Estimates, from a fitted model

Table. ML-estimated thermal conductivity k [W/(m K)].
Ag2RbF3 0.68
Cu3NbS3.5Se0.5 2.84
La3AsCl9I3 0.483
Ni0.95Fe0.05B 26.1
Cd0.76Mg0.24Se 3.24
GaSnTe3 0.74
AlRbS2 1.66
SrYb2Mg2Si3 2.29